Estimates for ideal, clean interfaces

Co₂FeAl(100) covered by Pt(110) by ML-estimated r²SCAN+rVV10 -> ideal work of separation (W_sep) 4.72 J m-2